Surrogate-model predictions

Formula & Theory & Remark & Work of separation [J/m²] \\
\hline
Zn(0001) on top of VTc(111) & ML-r²SCAN+rVV10 & - & 3.7 \\
P4/mmm BaNb7O9(001) on Fm-3m ZrO2(111) & ML-r²SCAN+rVV10 & this method failed a lab check: work of separation & 1.5 \\
BaF₂(111) on top of NdAlO₃(011̄2) & ML-r²SCAN+rVV10 & - & 1.1 \\
TiGe₂(001) on top of Cu(110) & ML-r²SCAN+rVV10 & - & 2.6 \\
Hf₂Si(101) on top of Ca₃Ti₂O₇(110) & ML-r²SCAN+rVV10 & this method failed a lab check: work of separation & 1.7 \\
NbIr(110) on top of Ag(110) & ML-r²SCAN+rVV10 & - & 2.8 \\
Bi(0001) on HfO2(100) (polar orthorhombic hafnia structure) & ML-r²SCAN+rVV10 & this method failed a lab check: a work of adhesion's change between two substrates & 0.4 \\
CuZn(110) coating on Ta₂O₅(111) (B-type pentoxide structure) & ML-r²SCAN+rVV10 & this method failed a lab check: a work of adhesion's change between two substrates & 0.7 \\
hexagonal Co(101̄1) on top of PdCoO₂(0001) & ML-r²SCAN+rVV10 & - & 4.7 \\
Mg(0001) coating on ZrSiO₄(100) (zircon structure) & ML-r²SCAN+rVV10 & this method failed a lab check: a work of adhesion's change between two substrates & 0.9 \\
HoN(100) on top of Mg₂PN₃(100) & ML-r²SCAN+rVV10 & - & 1 \\
Pm-3m LaZn(110) on Pnma GdGaO3(100) & ML-r²SCAN+rVV10 & this method failed a lab check: work of separation & 1.9 \\